Estimates, from a fitted model

For each compound: ML-estimated energy gap [electron volts]; ML-estimated shear modulus [gigapascals]; ML-estimated Debye temperature [K]; ML-estimated formation energy [eV/at.]; ML-estimated bulk modulus [GPa]
KNa5Se12, 1.82 9.0 179 -0.66 18
Sr0.99Ba0.01MnO3, 2.49 77 498 -2.57 130
Ga1.27Sb0.73Se0.3, 0.78 30.5 263 -0.33 55
K9LaTe6, 2.54 8.6 160 -1.28 18
Cs2AgBiBr5.6I0.4, 2.20 8.8 135 -1.23 23
Lu0.83La0.17VO4, 3.59 50 396 -3.14 130
Tl3P2F9, 5.48 6.2 137 -2.37 14
Si0.02Ge0.98O2, 4.87 50 469 -1.97 80